Estimates for ideal, clean interfaces

* cubic HoHg (110) on monoclinic BaBiO₃ (010): surrogate r2SCAN+rVV10 (remark: this method failed a lab check: work of separation) interfacial work of separation 3.83 J/m^2
* cubic Ti₂C (100) on cubic GaN (100): surrogate r2SCAN+rVV10 (remark: this method failed a lab check: work of separation) interfacial work of separation 4.44 J/m^2
* cubic HoTl (111) on tetragonal RuO₂ (100): surrogate r2SCAN+rVV10 interfacial work of separation 4.8 J/m^2
* tetragonal TiGa₃ (001) on hexagonal ZrNi₃ (101̄0): surrogate r2SCAN+rVV10 interfacial work of separation 3.98 J/m^2